Formula, Method, Remark, Predicted Tauc optical gap [eV]
amorphous Zr61Ga29Ba10 oxide, ML-r2SCAN with HSE06's shift, a learned potential made the glass; this method failed a lab check, 5.17
"non-crystalline S-Ge-Te (28 at.% Ge and 22 at.% Te, balance S)", ML-r2SCAN with HSE06's shift, a learned potential made the glass; this method failed a lab check, 1.26
amorphous Sb77As5Se18, ML-r2SCAN with HSE06's shift, a learned potential made the glass; this method failed a lab check, 0.27
non-crystalline bismuth tungsten oxide (W/(Bi+W) = 0.48), ML-r2SCAN with HSE06's shift, a learned potential made the glass; this method failed a lab check, 3.75
"non-crystalline LaAlZrON (22 at.% La, 12.6 at.% Al, 6.1 at.% Zr, 49.8 at.% O and 9.5 at.% N)", ML-r2SCAN with HSE06's shift, a learned potential made the glass; this method failed a lab check, 3.89
"non-crystalline silicon calcium tantalum oxide (Ca/(Si+Ca+Ta) = 0.34, Ta/(Si+Ca+Ta) = 0.19)", ML-r2SCAN with HSE06's shift, a learned potential made the glass; this method failed a lab check, 5.44
amorphous Al95Si5 oxide, ML-r2SCAN with HSE06's shift, a learned potential made the glass; this method failed a lab check, 5.60
amorphous Zn52Mg32Ge16 oxide, ML-r2SCAN with HSE06's shift, a learned potential made the glass; this method failed a lab check, 3.03
amorphous Ge42Te16S42, ML-r2SCAN with HSE06's shift, a learned potential made the glass; this method failed a lab check, 0.96
"non-crystalline Ge-S-Se-Si (31 at.% S, 26 at.% Se and 8 at.% Si, balance Ge)", ML-r2SCAN with HSE06's shift, a learned potential made the glass; this method failed a lab check, 1.43
non-crystalline bismuth tantalum oxide (Ta/(Bi+Ta) = 0.49), ML-r2SCAN with HSE06's shift, a learned potential made the glass; this method failed a lab check, 3.95
"non-crystalline magnesium aluminum hafnium germanium oxide (Al/(Mg+Al+Hf+Ge) = 0.33, Hf/(Mg+Al+Hf+Ge) = 0.19, Ge/(Mg+Al+Hf+Ge) = 0.07)", ML-r2SCAN with HSE06's shift, a learned potential made the glass; this method failed a lab check, 5.27
"non-crystalline SiLaON (20.5 at.% Si, 16.1 at.% La, 60.3 at.% O and 3.2 at.% N)", ML-r2SCAN with HSE06's shift, a learned potential made the glass; this method failed a lab check, 5.70
amorphous Hf66W27Zr7 oxide, ML-r2SCAN with HSE06's shift, a learned potential made the glass; this method failed a lab check, 4.17
"non-crystalline Sb-S-Mg-Te (24 at.% S, 13 at.% Mg and 9 at.% Te, balance Sb)", ML-r2SCAN with HSE06's shift, a learned potential made the glass; this method failed a lab check, 0.65
"non-crystalline silicon barium strontium oxide (Ba/(Si+Ba+Sr) = 0.17, Sr/(Si+Ba+Sr) = 0.11)", ML-r2SCAN with HSE06's shift, a learned potential made the glass; this method failed a lab check, 6.33